Rough figures, taken from calculations and perturbed at random

Formula & Symmetry & System & Functional & Remark & Result \\
\hline
HfZrO4 & Pc & vacancy of O next to a vacancy of O, an ordered alloy & approximate HSE & - & (4+/2+) defect level above the top of the valence band 3.75 eV \\
4H-SiC & - & S_C-P_C complex & approximate HSE & - & binding energy (energy released on pairing) for neutral defects -0.08 eV \\
ferroelectric orthorhombic HfO2 & - & N_O-Al_Hf complex & approximate HSE & Al_Hf–N_O(+4) has rearranged away from the named sites; the host may rearrange around N_O(+5); N_O(+5) may not be converged & binding energy (energy released on pairing) for (Al_Hf-N_O)⁴⁺ formed from Al_Hf⁻ + N_O⁵⁺ 3.14 eV \\
h-BN & P63/mmc & B on N's site next to C on N's site & approximate HSE & - & binding energy (energy released on pairing) for (B_N-C_N)²⁻ formed from B_N⁻ + C_N⁻ -1.72 eV \\